| compound | symmetry | case | theory | energy cost of swapping two nearby atoms [eV] |
|---|---|---|---|---|
| Mg3Ga7 | Im-3m, No. 229 | Ga–Mg antisite pair, charge: 0 | ML-r2SCAN | 0.47 |
| K3YBi2Te6 | C2/m, No. 12 | K–Bi antisite pair, charge: 0 | ML-r2SCAN+rVV10 | 0.70 |
| cuprite (Cu2O) | - | Cu–O antisite pair, charge: 0 | ML-r2SCAN+U | 2.55 |
| Sr4MgSn2P2O14 | P-6, No. 174 | Mg–Sr antisite pair, charge: 0 | ML-r2SCAN | 1.84 |
| Ca3Y2Sb4 | P212121 | Ca and Sb on each other's sites, charge: 0 | ML-r2SCAN+rVV10 | 4.59 |
| Ho2Au2In | P4/mbm | Au and In on each other's sites, charge: 0 | ML-r2SCAN | 1.23 |
| Mn2Te5 | Cc, No. 9 | Mn–Te antisite pair, charge: 0 | ML-r2SCAN+rVV10 | 1.63 |
| Mg4TeSe3 | R3m | Te and Mg on each other's sites, charge: 0 | ML-r2SCAN+rVV10 | 5.63 |
| Sr2PdCu | P21/m, No. 11 | Pd–Sr antisite pair, charge: 0 | ML-r2SCAN | 3.52 |
| Au2CoGe | P21/c | Co and Au on each other's sites, charge: 0 | ML-r2SCAN | 0.45 |
| CoSbS | P213 | Co and Sb on each other's sites, charge: 0 | ML-r2SCAN | 5.05 |
| Cu3Al | Pm-3m | Al and Cu on each other's sites, charge: 0 | ML-r2SCAN | 0.42 |